These calculated values have been blurred a little, so none is exact.

Modelling GaS on InSe with approximate r2SCAN+rVV10 with HSE06 band edges, one finds that the electron barrier from the bottom layer into the top layer is about 0.07 eV.
[approximate r2SCAN+rVV10 with HSE06 band edges] The electron barrier from the bottom layer into the top layer for a vertical WSSe/WS2 heterostructure of monolayers is 0.95 eV.
We consider LaOCl on CdBr2, for which the approximate r2SCAN+rVV10 with HSE06 band edges electron barrier from the bottom layer into the top layer is 0.88 eV.
The approximate r2SCAN+rVV10 with HSE06 band edges data give the electron barrier from the bottom layer into the top layer for a vertical MoSTe/GaS heterostructure of monolayers as about -0.15 eV.
For a system consisting of ZrS2 on PtSeTe (remark: unreliable, as it has next to no gap), the approximate r2SCAN+rVV10 with HSE06 band edges electron barrier from the bottom layer into the top layer is about -1.43 eV.
Density functional theory with approximate r2SCAN+rVV10 with HSE06 band edges puts the electron barrier from the bottom layer into the top layer for a vertical CH/MoTeS heterostructure of monolayers (remark: unreliable, as it has next to no gap) at 3.7 eV.
The approximate r2SCAN+rVV10 with HSE06 band edges data give the electron barrier from the bottom layer into the top layer for a vertical HfSSe/MoTe2 heterostructure of monolayers as -1.0 eV.
Approximate r2SCAN+rVV10 with HSE06 band edges | a vertical MoTe2/MoO3 heterostructure of monolayers (remark: unreliable, as it has next to no gap) | electron barrier from the bottom layer into the top layer | 1.22 eV
With the approximate r2SCAN+rVV10 with HSE06 band edges functional, the electron barrier from the bottom layer into the top layer for a vertical PdS2/PtSeTe heterostructure of monolayers works out to 0.09 eV.
Estimated electron barrier from the bottom layer into the top layer for a vertical WSSe/TeO2 heterostructure of monolayers (approximate r2SCAN+rVV10 with HSE06 band edges): -0.1 eV.
The approximate r2SCAN+rVV10 with HSE06 band edges value of the electron barrier from the bottom layer into the top layer for BiBrTe on MgAl2Se4 is about -0.9 eV.
The electron barrier from the bottom layer into the top layer for a vertical ZrSeS/HfSe2 heterostructure of monolayers, according to approximate r2SCAN+rVV10 with HSE06 band edges, is about -0.54 eV.
In approximate r2SCAN+rVV10 with HSE06 band edges, the electron barrier from the bottom layer into the top layer associated with a vertical W0.5Mo0.5S2/WSi2N4 heterostructure of monolayers is about -1.2 eV.
If approximate r2SCAN+rVV10 with HSE06 band edges is used for a vertical SnSe2/Bi2Te3 heterostructure of monolayers, the resulting electron barrier from the bottom layer into the top layer is about -0.07 eV.
Applied to a vertical CdBr2/PbI2 heterostructure of monolayers, approximate r2SCAN+rVV10 with HSE06 band edges gives the electron barrier from the bottom layer into the top layer as 0.46 eV.
System: a vertical BiOCl/WS2 heterostructure of monolayers; functional: approximate r2SCAN+rVV10 with HSE06 band edges; electron barrier from the bottom layer into the top layer: -1.04 eV.
Q: What is the approximate r2SCAN+rVV10 with HSE06 band edges electron barrier from the bottom layer into the top layer for a vertical TeO2/SnS2 heterostructure of monolayers? A: about 1.71 eV.
